These calculated values have been blurred a little, so none is exact

According to approximate hybrid DFT (HSE06), N on O's site next to Ta on Hf's site in monoclinic HfO2 [P21/c] has a transition level above valence band (0/-1) of 4.94 eV.
According to approximate hybrid DFT (HSE06), the C–C complex (C_B–C_B) in c-BN has a binding energy (positive if they attract) (C_B(+1) + C_B(+1) → C_B–C_B(+2)) of -0.92 eV.